Machine-learning estimates, not calculations

Task: estimate the ML-r2SCAN+rVV10 result for Fm-3m PbTe(100) on I41/a CaMoO4(001).
Answer: work of separation per unit area 0.3 J/m²

Task: estimate the ML-r2SCAN+rVV10 result for a D03 Fe3Si(111)/hexagonal SrIn2P2(0001) junction (remark: this method failed a lab check: work of separation).
Answer: work of separation per unit area 3.2 J/m²

Task: estimate the ML-r2SCAN+rVV10 result for an orthorhombic BaPd(010)/cubic ZrB12(110) junction.
Answer: work of separation per unit area 2.1 J/m²

Task: estimate the ML-r2SCAN+rVV10 result for a cubic NbC(100)/tetragonal PbF4(001) junction (remark: this method failed a lab check: work of separation).
Answer: work of separation per unit area 2.3 J/m²

Task: estimate the ML-r2SCAN+rVV10 result for a trigonal SrMg2As2(0001)/rhombohedral RbNdO2(0001) junction.
Answer: work of separation per unit area 0.3 J/m²

Q: What does ML-r2SCAN+rVV10 give for a hexagonal LiPd(0001)/ε-GaSe(0001) junction (remark: this method failed a lab check: work of separation)?
A: The work of separation per unit area is 0.9 J/m².

Q: What does ML-r2SCAN+rVV10 give for a hexagonal TiB2(0001)/orthorhombic Co2Si(100) junction?
A: The work of separation per unit area is 5.7 J/m².

Q: What does ML-r2SCAN+rVV10 give for a rhombohedral Ge4As2Te7(0001)/cubic Cs2TeCl6(111) junction?
A: The work of separation per unit area is 0.2 J/m².

Q: What does ML-r2SCAN+rVV10 give for a tetragonal SrTiN2(001)/cubic GaSb(100) junction?
A: The work of separation per unit area is 0.9 J/m².

Q: What does ML-r2SCAN+rVV10 give for a hexagonal Ru(10-11)/orthorhombic CoGe2(201) junction?
A: The work of separation per unit area is 4 J/m².

Task: estimate the ML-r2SCAN+rVV10 result for Ba(110) on TaN-terminated TaN(0001) (ε-TaN structure) (remark: this method has passed no lab check, and failed one on pairs that react).
Answer: interface separation energy 2.6 J/m²

Q: What does ML-r2SCAN+rVV10 give for a B2 VTc(110)/tetragonal ZnP2(001) junction (remark: this method failed a lab check: work of separation)?
A: The work of separation per unit area is 2.3 J/m².

Q: What does ML-r2SCAN+rVV10 give for a cubic ZrRu(100)/rutile RuO2(100) junction?
A: The work of separation per unit area is 5.4 J/m².

Q: What does ML-r2SCAN+rVV10 give for Fe(110) on YF3(111) (β-YF3 structure) (remark: this method failed a lab check: a work of adhesion's change between two substrates)?
A: The interface separation energy is 0.9 J/m².

Task: estimate the ML-r2SCAN+rVV10 result for a tetragonal MnAl(001)/orthorhombic InS(100) junction (remark: this method failed a lab check: work of separation).
Answer: work of separation per unit area 2 J/m²

Task: estimate the ML-r2SCAN+rVV10 result for NiAl(110) on RuB2(110) (ruthenium diboride type) (remark: this method has passed no lab check, and failed one on pairs that react).
Answer: interface separation energy 3.5 J/m²